- Cs2KPt3F12 (space group C2/c): ML-r2SCAN+U inverse volume compressibility 24 GPa
- C10H14N4S2 (space group P2_1/c): ML-r2SCAN+rVV10 estimated SOC-corrected minimum direct gap 3.59 eV
- film of C2/m Sr2Ru3O10 (100) on P4/mmm BaNb4O6 (100): ML-r2SCAN+rVV10 V_CPD 0.68 eV
- film of P2/c ZnWO4 (110) on P6/mmm VB2 (10-11): ML-r2SCAN+rVV10 closest atomic contact across the interface 1.51 Å
- U5Fe8Co12B12O8 (space group P21/m): ML-r2SCAN minimum principal-axis bare plasma energy ħω_p,min 0.83 eV
- Y2Zr2N3 (yttrium zirconium nitride) (space group C2/m): ML-r2SCAN density 6.15 g/cm^3
- Mg2Al2Ga2Re2Te7Se2 (space group P63mc): ML-HSE06 refraction index 2.91
- Ca-Y-Pt-Ga compound CaYPtGa (space group Amm2): ML-PBEsol Young's modulus of elasticity 61 GPa
- Y-Nb-Mo compound YNb2Mo (space group Immm): ML-r2SCAN interband ε_2 at 2 eV 25.2
- Sc2AuIn3 (space group P63/mmc): ML-r2SCAN width of the energy range where the principal components of Re ε differ in sign 0.000 eV
- K2TlCO3 (space group Pmmn): ML-r2SCAN shifted to the HSE06 gap refractive index at a wavelength of 589 nm 2.06
- TiCdPt2 (space group P4/mmm): ML-r2SCAN width of the energy range where the principal components of Re ε differ in sign 0.000 eV